an amorphous Sc0.6Nb0.4O1.9/InAlAs2 stack was studied in ML-r2SCAN with hybrid band edges (remark: a learned potential made the glass; this method failed a lab check), where its electron barrier equals 0.94 eV.
Within ML-r2SCAN with hybrid band edges, an amorphous Ti0.6Y0.4O1.8/InP stack (remark: a learned potential made the glass; this method failed a lab check) is found to have an electron barrier of 1.70 eV.
an amorphous Si0.9P0.1O1.76N0.2/4H-SiC stack was studied in ML-r2SCAN with hybrid band edges (remark: a learned potential made the glass; this method failed a lab check), where its electron barrier equals 3.11 eV.
an amorphous B0.8Si0.2O1.6/GaP stack was studied in ML-r2SCAN with hybrid band edges (remark: a learned potential made the glass; this method failed a lab check), where its electron barrier equals 3.82 eV.